# Machine-learning estimates for possibly hypothetical materials

With ML-r²SCAN+rVV10 with HSE06 band edges, we obtain for orthorhombic cobalt monoboride (110) on orthorhombic Ba2ZnAs2(110) (remark: this method failed a lab check) an electron barrier of 0.57 eV.

Calculations on hexagonal titanium(0001) on orthorhombic yttrium chromite (100) with ML-r²SCAN+rVV10 with HSE06 band edges (remark: this method failed a lab check) yield an electron barrier of 1.23 eV.

With ML-r²SCAN+rVV10 with HSE06 band edges, we obtain for cubic Mo3Ga(100) on tetragonal Zr3GeO8(001) (remark: this method failed a lab check) an electron barrier of 1.51 eV.

With ML-r²SCAN+rVV10 with HSE06 band edges, we obtain for cubic TbHg(111) on tetragonal manganese dioxide (110) (remark: this method failed a lab check; 4f levels left out) an electron barrier of 0.07 eV.

Calculations on Fm-3m HoTe(100) on Pm-3m Ba3SnO(100) with ML-r²SCAN+rVV10 with HSE06 band edges (remark: this method failed a lab check; 4f levels left out) yield an electron barrier of 0.18 eV.

Calculations on cubic Ti3InN(100) on orthorhombic zinc orthostannate (100) [spinel (110)] with ML-r²SCAN+rVV10 with HSE06 band edges (remark: this method failed a lab check) yield an electron barrier of -0.10 eV.

Calculations on tetragonal iron platinum (100) on cubic lithium fluoride (100) with ML-r²SCAN+rVV10 with HSE06 band edges (remark: this method failed a lab check) yield an electron barrier of 5.11 eV.

With ML-r²SCAN+rVV10 with HSE06 band edges, we obtain for cubic V3Ge(110) on monoclinic gallium oxide (100) (remark: this method failed a lab check) an electron barrier of 0.10 eV.

With ML-r²SCAN+rVV10 with HSE06 band edges, we obtain for tetragonal dizirconium silicide (001) on trigonal Mg4Nb2O9(0001) (remark: this method failed a lab check) an electron barrier of 0.42 eV.

Calculations on hexagonal Nb4AlC3(0001) on cubic yttrium platinum antimonide (100) with ML-r²SCAN+rVV10 with HSE06 band edges (remark: this method failed a lab check) yield an electron barrier of 0.66 eV.

Calculations on cubic LaCd(110) on cubic silicon(110) with ML-r²SCAN+rVV10 with HSE06 band edges (remark: this method failed a lab check) yield an electron barrier of 0.49 eV.

Calculations on hexagonal ThNi2(10-10) on cubic cadmium sulfide (110) with ML-r²SCAN+rVV10 with HSE06 band edges (remark: this method failed a lab check) yield an electron barrier of 0.01 eV.

With ML-r²SCAN+rVV10 with HSE06 band edges, we obtain for P4/mmm CoPt(100) on F-43m AlP(100) (remark: this method failed a lab check) an electron barrier of 1.08 eV.

Calculations on cubic ZrRh3(100) on trigonal BaMg2P2(0001) with ML-r²SCAN+rVV10 with HSE06 band edges (remark: this method failed a lab check) yield an electron barrier of 0.24 eV.

Calculations on Pm-3m RuAl(110) on P-43m Cu3NbS4(110) with ML-r²SCAN+rVV10 with HSE06 band edges (remark: this method failed a lab check) yield an electron barrier of 1.01 eV.

With ML-r²SCAN+rVV10 with HSE06 band edges, we obtain for cubic yttrium hexaboride (110) on triclinic magnesium pyrovanadate (001) (remark: this method failed a lab check) an electron barrier of 0.43 eV.

Calculations on cubic YbIn(110) on orthorhombic CsS(101) with ML-r²SCAN+rVV10 with HSE06 band edges (remark: this method failed a lab check) yield an electron barrier of 0.40 eV.

Calculations on trigonal Zr5Te6(11-20) on cubic aluminum antimonide (110) with ML-r²SCAN+rVV10 with HSE06 band edges (remark: this method failed a lab check) yield an electron barrier of 0.86 eV.

With ML-r²SCAN+rVV10 with HSE06 band edges, we obtain for Fm-3m Ir(110) on P4/nmm PrOCl(001) (remark: this method failed a lab check; 4f levels left out) an electron barrier of 2.33 eV.

Calculations on orthorhombic hafnium monosilicide (001) on rhombohedral RbHoSe2(0001) with ML-r²SCAN+rVV10 with HSE06 band edges (remark: this method failed a lab check; 4f levels left out) yield an electron barrier of 2.55 eV.

Calculations on tetragonal titanium aluminide (001) on orthorhombic barium metasilicate (001) with ML-r²SCAN+rVV10 with HSE06 band edges (remark: this method failed a lab check) yield an electron barrier of 0.78 eV.

With ML-r²SCAN+rVV10 with HSE06 band edges, we obtain for cubic rhodium(110) on orthorhombic AlGaN2(100) [wurtzite (11-20)] (remark: this method failed a lab check) an electron barrier of 2.27 eV.

Calculations on tetragonal Zr2Ni(110) on tetragonal Th2N2Te(102) with ML-r²SCAN+rVV10 with HSE06 band edges (remark: this method failed a lab check) yield an electron barrier of 0.63 eV.

With ML-r²SCAN+rVV10 with HSE06 band edges, we obtain for hexagonal titanium(0001) on cubic lithium fluoride (100) (remark: this method failed a lab check) an electron barrier of 4.32 eV.